Q: What does ML-r²SCAN give for a nickel monosilicide/InAlAs2(110) Schottky contact?
A: The interfacial energy is 1.25 J m⁻².

Task: estimate the ML-r²SCAN result for a ZrIr3/diamond(100) Schottky contact.
Answer: interfacial energy 4.08 J m⁻²

Task: estimate the ML-r²SCAN result for IrSn on GaN(10-10).
Answer: interfacial energy 1.57 J m⁻²

Task: estimate the ML-r²SCAN result for a palladium silicide/β-Ga2O3(100) Schottky contact.
Answer: interfacial energy 0.83 J m⁻²

Task: estimate the ML-r²SCAN result for a Ta3Sn/SiGe(110) Schottky contact.
Answer: interfacial energy 0.64 J m⁻²

Task: estimate the ML-r²SCAN result for TaB2 on 6H-SiC(000-1).
Answer: interfacial energy 1.29 J m⁻²

Q: What does ML-r²SCAN give for a RhSn2/silicon(110) Schottky contact, with Cl segregated at the interface?
A: The interfacial energy is 0.45 J m⁻².

Task: estimate the ML-r²SCAN result for Mo3Si on GaSb(110).
Answer: interfacial energy 1.50 J m⁻²

Q: What does ML-r²SCAN give for a Mg2Er/aluminum nitride (0001) Schottky contact?
A: The interfacial energy is 1.08 J m⁻².

Q: What does ML-r²SCAN give for Ni3B on InAlAs2(001)?
A: The interfacial energy is 1.12 J m⁻².

Q: What does ML-r²SCAN give for TiPt8 on AlGaAs2(110)?
A: The interfacial energy is -0.07 J m⁻².

Task: estimate the ML-r²SCAN result for Hf3Rh5 on AlSb(110).
Answer: interfacial energy 0.49 J m⁻²

Task: estimate the ML-r²SCAN result for a NbRh3/AlGaN2(0001) Schottky contact.
Answer: interfacial energy 1.68 J m⁻²

Task: estimate the ML-r²SCAN result for an YGa6/germanium(100) Schottky contact.
Answer: interfacial energy 0.22 J m⁻²

Q: What does ML-r²SCAN give for a NbRh/indium arsenide (110) Schottky contact?
A: The interfacial energy is 0.57 J m⁻².

Task: estimate the ML-r²SCAN result for a tantalum/Ga2AsP(110) Schottky contact.
Answer: interfacial energy 0.13 J m⁻²

Task: estimate the ML-r²SCAN result for RuGa on Si(110), with segregated Sc.
Answer: interfacial energy -0.68 J m⁻²

Task: estimate the ML-r²SCAN result for a LaIr5/AlGaN2(000-1) Schottky contact.
Answer: interfacial energy 0.63 J m⁻²

Task: estimate the ML-r²SCAN result for a potassium/InGaAs2(110) Schottky contact.
Answer: interfacial energy -0.42 J m⁻²

Task: estimate the ML-r²SCAN result for a Pt3Zn/gallium arsenide (100) Schottky contact.
Answer: interfacial energy 0.25 J m⁻²

Q: What does ML-r²SCAN give for a Zr3Ir/indium arsenide (100) Schottky contact?
A: The interfacial energy is -0.57 J m⁻².

Q: What does ML-r²SCAN give for a Nb3Au2/aluminum nitride (000-1) Schottky contact?
A: The interfacial energy is 2.13 J m⁻².

Task: estimate the ML-r²SCAN result for Mo on BeTe(110).
Answer: interfacial energy 1.62 J m⁻²

Task: estimate the ML-r²SCAN result for a terbium/zinc oxide (000-1) Schottky contact.
Answer: interfacial energy -7.10 J m⁻²

Task: estimate the ML-r²SCAN result for a titanium diantimonide/O-terminated diamond(110) Schottky contact.
Answer: interfacial energy -2.91 J m⁻²

Task: estimate the ML-r²SCAN result for IrSi on AlGaAs2(110).
Answer: interfacial energy 1.29 J m⁻²

Q: What does ML-r²SCAN give for an osmium diboride/InGaAs2(001) Schottky contact?
A: The interfacial energy is 1.71 J m⁻².

Task: estimate the ML-r²SCAN result for a TiPdGe/silicon(111) Schottky contact, with S segregated at the interface.
Answer: interfacial energy 0.24 J m⁻²

Q: What does ML-r²SCAN give for a molybdenum mononitride/InGaP2(001) Schottky contact?
A: The interfacial energy is -2.26 J m⁻².

Q: What does ML-r²SCAN give for a V3Pt/aluminum antimonide (110) Schottky contact?
A: The interfacial energy is 0.87 J m⁻².

Q: What does ML-r²SCAN give for a dititanium nitride/indium phosphide (110) Schottky contact?
A: The interfacial energy is 0.69 J m⁻².

Task: estimate the ML-r²SCAN result for Ca2In on diamond(111).
Answer: interfacial energy 3.12 J m⁻²